{"formula": "amorphous Nb0.6P0.4O2.5 on GaN", "xc": "ML-r2SCAN with hybrid band edges", "remark": "a learned potential made the glass; this method failed a lab check", "electron barrier [eV]": 1.25}
{"formula": "amorphous Sr0.6Nb0.4O1.6 on 4H-SiC", "xc": "ML-r2SCAN with hybrid band edges", "remark": "a learned potential made the glass; this method failed a lab check", "electron barrier [eV]": -0.23}
{"formula": "4H-SiC with an amorphous Si2O3 overlayer", "xc": "ML-r2SCAN with hybrid band edges", "remark": "a learned potential made the glass; this method failed a lab check", "electron barrier [eV]": 3.04}
{"formula": "Si with an amorphous Hf0.9P0.1O2.05 overlayer", "xc": "ML-r2SCAN with hybrid band edges", "remark": "a learned potential made the glass; this method failed a lab check", "electron barrier [eV]": 1.71}
{"formula": "SiGe with an amorphous Si0.7Sc0.3O1.13N0.48 overlayer", "xc": "ML-r2SCAN with hybrid band edges", "remark": "a learned potential made the glass; this method failed a lab check", "electron barrier [eV]": 2.48}
{"formula": "GaP with an amorphous Tm2O3 overlayer", "xc": "ML-r2SCAN with hybrid band edges", "remark": "a learned potential made the glass; this method failed a lab check; 4f levels left out", "electron barrier [eV]": 1.21}
{"formula": "amorphous Ta2O5 on monolayer MoS2", "xc": "ML-r2SCAN with hybrid band edges", "remark": "a learned potential made the glass; this method failed a lab check", "electron barrier [eV]": 1.11}
{"formula": "GaN with an amorphous GeZrO3 overlayer", "xc": "ML-r2SCAN with hybrid band edges", "remark": "a learned potential made the glass; this method failed a lab check", "electron barrier [eV]": 1.40}